- NaSr2Au4 in Imm2: ML-r²SCAN maximum plasma energy ħω_p 4.6 eV